In place of calculations or measurements, all entries below give a machine-learned model's estimate of what the named method would yield. Some random noise has been added.

For the relaxed separation energy per unit area for Sb(0001) on Ta-ended Ta2N(10-11) (ε-Fe2N structure) with a sheet density of 1.3e15 N atoms per cm² trapped beneath the film (remark: this method has passed no lab check, and failed one on pairs that react), the ML-predicted r2SCAN+rVV10 value is 0.4 J/m².
Entry for Cr(110) in contact with rock salt-type TiN(110) across an interface containing 2.6e14 N atoms per square centimetre (remark: not checked against measurements): ML-predicted r2SCAN impurity-modified work of separation = 3.4 J/m2.
The relaxed separation work for the interface between Au(001) and monoclinic tungsten trioxide-type WO3(001) containing 3/4 ML of O (remark: not checked against measurements), according to ML-predicted r2SCAN, is 0.0 J/m2.
Note that the ML-predicted r2SCAN+rVV10 relaxed work of adhesion for the interface between Ir(111) and O-ended PtCoO2(0001) (delafossite structure) containing a sheet density of 2.1e14 B atoms per cm² (remark: this method has passed no lab check, and failed one on pairs that react) is 2.9 J/m2.
The work of separation (relaxed separated slabs minus the joined interface, per unit area, with the impurity on its preferred side) for the Cu(111)-on-Nb-ended NbB2(0001) (aluminium diboride structure) interface carrying 12.0 H atoms per square nanometre (remark: this method has passed no lab check, and failed one on pairs that react), according to ML-predicted r2SCAN+rVV10, is 2.5 J/m².
Estimated relaxed separation energy per unit area for the Ag(001)-on-CaF2(111) (fluorite structure) interface carrying 5.6e14 Cl atoms per square centimetre (remark: this method failed a lab check: a work of adhesion's change between two substrates) (ML-predicted r2SCAN+rVV10): 0.31 J/m2.
Using ML-predicted r2SCAN, we find that the relaxed work of adhesion for the Ti(0001)/Ga-ended 211 MAX-type Ti2GaC(0001) stack with F at 14.1 atoms per nm² between the layers (remark: not checked against measurements) is 0.0 J/m².
Our ML-predicted r2SCAN estimate of the relaxed work of separation (impurity left on the energetically preferred surface) for WB(112) (α-MoB structure) coated with TiN(001), with Si impurities at 5.2e14 cm⁻² at the boundary (remark: not checked against measurements) is 0.3 J/m².
